Estimated by a model fitted to DFT

Pnma diniobium carbide (201) grown on P63/mmc ruthenium (10-11)
functional: surrogate r2SCAN+rVV10
work of separation: 4.79 J/m²

P6/mmm AlB2(0001) on I4/m Ti4O5(100)
functional: surrogate r2SCAN+rVV10
work of separation: 3.34 J/m²

P4/mmm iron platinum (101) grown on F-43m silver iodide (111)B
functional: surrogate r2SCAN+rVV10
remark: this method failed a lab check: work of separation
work of separation: 1.2 J/m²

F-43m TaRuSb (110) grown on I4/mmm lanthanum oxytelluride (103)
functional: surrogate r2SCAN+rVV10
work of separation: 1.43 J/m²

P63/mmc Ti3Al(0001) on Fm-3m CaSe(100)
functional: surrogate r2SCAN+rVV10
remark: this method failed a lab check: work of separation
work of separation: 1.16 J/m²

I4/mcm Pt3Ge (101) grown on P-31m barium antimonate (11-20)
functional: surrogate r2SCAN+rVV10
remark: this method failed a lab check: work of separation
work of separation: 1.38 J/m²

P4/nmm HfSiS(001) on P63mc InN(10-10)
functional: surrogate r2SCAN+rVV10
remark: this method failed a lab check: work of separation
work of separation: 0.73 J/m²

Pmn21 silver thiophosphate (010) grown on P-3m1 erbium oxyselenide (0001)
functional: surrogate r2SCAN+rVV10
work of separation: 0.62 J/m²

P63/mmc terbium (10-11) grown on Pnma titanium monosilicide (210)
functional: surrogate r2SCAN+rVV10
work of separation: 2.64 J/m²

NiAl(110) on LaPO4(001) (monazite structure)
functional: surrogate r2SCAN+rVV10
remark: this method failed a lab check: a work of adhesion's change between two substrates
work of separation: 0.75 J/m²

P4/mmm SrNb4O6(001) on P-1 Nb2Se9(010)
functional: surrogate r2SCAN+rVV10
remark: this method failed a lab check: work of separation
work of separation: 1.37 J/m²

Fd-3m LiGa (110) grown on P63/mmc technetium (0001)
functional: surrogate r2SCAN+rVV10
work of separation: 3.09 J/m²

Pm-3m BaNbO3(100) on F-43m CdTe(100)
functional: surrogate r2SCAN+rVV10
remark: this method failed a lab check: work of separation
work of separation: 0.97 J/m²

P-3m1 Ta2C(10-10) on P4/mmm NbIr(101)
functional: surrogate r2SCAN+rVV10
work of separation: 5.35 J/m²

Im-3m tantalum (110) grown on Pm-3m NdHg (111)
functional: surrogate r2SCAN+rVV10
work of separation: 2.75 J/m²

P63/mmc nickel arsenide (10-10) grown on Im-3m tantalum (100)
functional: surrogate r2SCAN+rVV10
work of separation: 3.87 J/m²

I41md niobium arsenide (001) grown on Pnma dicobalt silicide (100)
functional: surrogate r2SCAN+rVV10
work of separation: 5.22 J/m²

Pm-3m BaMoO3 (100) grown on Pnma antimony trisulfide (100)
functional: surrogate r2SCAN+rVV10
remark: this method failed a lab check: work of separation
work of separation: 0.85 J/m²

P-6m2 molybdenum phosphide (0001) grown on F-43m gallium nitride (111)A
functional: surrogate r2SCAN+rVV10
remark: this method failed a lab check: work of separation
work of separation: 4.77 J/m²

P63/mmc beryllium (0001) grown on P6/mmm yttrium disilicide (11-20)
functional: surrogate r2SCAN+rVV10
work of separation: 1.94 J/m²

cerium (111)/magnesium oxide (110) stack
functional: surrogate r2SCAN+rVV10
remark: this method failed a lab check: a work of adhesion's change between two substrates
work of separation: 2.26 J/m²

R-3c indium fluoride (0001) grown on R-3c gallium oxide (0001)
functional: surrogate r2SCAN+rVV10
work of separation: 1.36 J/m²

Immm Ti3B4 (001) grown on Fddd BaAu2P4 (001)
functional: surrogate r2SCAN+rVV10
remark: this method failed a lab check: work of separation
work of separation: 2.69 J/m²

Im-3m Na(100) on Pm-3m ThRh3(100)
functional: surrogate r2SCAN+rVV10
work of separation: 1.8 J/m²